Estimates for ideal, clean interfaces

Within surrogate r²SCAN+rVV10, the cubic GaSb(111)A/cubic InAs(111)A interface is found to have an ideal work of separation (W_sep) of 1.5 J/m2. the cubic CoSi(111)/hexagonal Zr(10-10) interface was studied in surrogate r²SCAN+rVV10, where its ideal work of separation (W_sep) equals 4.9 J/m2. the cubic Ta₃Al₂C(110)/cubic OsSi(110) interface was studied in surrogate r²SCAN+rVV10 (remark: this method failed a lab check: work of separation), where its ideal work of separation (W_sep) equals 4.7 J/m2. Within surrogate r²SCAN+rVV10, the hexagonal V₂AlC(0001)/orthorhombic TaB(111) interface is found to have an ideal work of separation (W_sep) of 5.3 J/m2. the tetragonal TaRu(110)/cubic SrSe(100) interface was studied in surrogate r²SCAN+rVV10 (remark: this method failed a lab check: work of separation), where its ideal work of separation (W_sep) equals 1.4 J/m2. the tetragonal V₃B₂(201)/hexagonal Nb₄AlC₃(0001) interface was studied in surrogate r²SCAN+rVV10, where its ideal work of separation (W_sep) equals 5.2 J/m2. the tetragonal In(001)/rhombohedral Ba₃As₂O₈(01-12) interface was studied in surrogate r²SCAN+rVV10 (remark: this method failed a lab check: work of separation), where its ideal work of separation (W_sep) equals 0.6 J/m2. the TaN(10-10) [P-6m2]/orthorhombic CrB(111) interface was studied in surrogate r²SCAN+rVV10, where its ideal work of separation (W_sep) equals 2.5 J/m2. the orthorhombic NiGe(001)/cubic ScNi₂(100) interface was studied in surrogate r²SCAN+rVV10, where its ideal work of separation (W_sep) equals 3.4 J/m2. the hexagonal K₃As(0001)/rhombohedral CaSnO₃(0001) interface was studied in surrogate r²SCAN+rVV10, where its ideal work of separation (W_sep) equals 1.3 J/m2. Within surrogate r²SCAN+rVV10, the trigonal Ta₂C(0001)/cubic LaTe(100) interface is found to have an ideal work of separation (W_sep) of 2 J/m2. the orthorhombic LaGaO₃(100)/cubic KCl(110) interface was studied in surrogate r²SCAN+rVV10, where its ideal work of separation (W_sep) equals 0.5 J/m2.